Surrogate-model predictions

formula	theory	remark	work of interfacial separation [J/m²]
Pnma HfSi(001) on Pnnm Ti2Se(100)	ML-predicted r2SCAN+rVV10	-	2.77
I4/mmm Pa(110) on R-3m SrCN2(01-12)	ML-predicted r2SCAN+rVV10	this method failed a lab check: work of separation	1.27